{"compound": "MgAs2", "space_group": "No. 33", "method": "ML-r2SCANh", "remark": "without LO-TO splitting", "highest zone-center phonon [cm-1]": 310}
{"compound": "Nb4Na3O12", "space_group": "No. 1", "method": "ML-DFT (r2SCAN)", "remark": "without LO-TO splitting", "highest zone-center phonon [cm-1]": 922}
{"compound": "FeNaAsO4", "space_group": "No. 62", "method": "ML-r2SCAN+U", "remark": "without LO-TO splitting", "highest zone-center phonon [cm-1]": 865}
{"compound": "MgSr3B8O16", "space_group": "No. 2", "method": "ML-DFT (r2SCAN)", "remark": "without LO-TO splitting", "highest zone-center phonon [cm-1]": 1534}